Estimates, from a fitted model

Columns: ML-estimated longitudinal speed of sound [mm/μs]; ML-estimated bulk modulus K [GPa]; ML-estimated melting point [K]; ML-estimated enthalpy of formation [eV/atom]
Ag2S0.9Se0.1 is 3.05 60 1000 -0.12
CeCoSb is 4.00 74 1600 -0.80
Cd2GeH2O5 is 4.49 68 1100 -1.5
K2NiCl4 is 3.56 18 840 -1.7
Ag2Se0.89Te0.11 is 3.03 62 1100 -0.13
BeSnSb2 is 4.17 55 930 -0.01
Cs2Rb3Mg2Cl9 is 3.16 18 840 -2.3
Na0.91Ca0.09Al0.8Si3.2O8 is 6.5 63 1500 -3.1
Sc2MoPd3Pt6 is 4.72 220 1800 -0.71
Mg0.99Ca0.01F2 is 7.3 100 1500 -3.9
ordered LiSb0.5As0.5 is 3.67 32 880 -0.47
CuSbSeO is 3.94 79 1000 -0.71
BaW2 is 3.22 70 1800 0.33
Mg1.6Zn0.4Si0.79Sn0.2Sb0.01 is 6.4 55 1200 -0.21
Mg2Si0.79Sn0.2Sb0.009N0.001 is 6.9 52 1300 -0.23
In6H4N2O is 3.59 38 630 -0.18